Learned estimates of DFT results.

ML-r2SCAN+rVV10 run on non-crystalline SiSbTeS (atomic ratio Si:Sb:Te:S = 24:42:19:15) (remark: a learned potential made the glass) finished: formation energy = -0.01 eV/atom
ML-r²SCAN run on Ca2Sc6SnO14 (C2221, orthorhombic) (remark: without LO-TO splitting) finished: highest zone-center phonon frequency = 763 cm-1
ML-r²SCAN run on Y3TiNbAl8Au6 (I4/mmm) finished: estimated band gap = 0.00 eV
ML-r²SCAN run on Pd in Rh at 400 K finished: free energy of segregation to grain boundaries = -0.25 eV